# ML estimates for known or invented materials

Task: estimate the ML-r2SCAN+U+rVV10 result for C14H20MnBr2O14 (space group P-1).
Answer: separation between the lowest conduction band and the next one of the same spin 0.11 eV